{"compound": "CoMnCr₄O₈", "space_group": "#216", "method": "ML-r²SCAN", "Young's modulus of elasticity [GPa]": 192}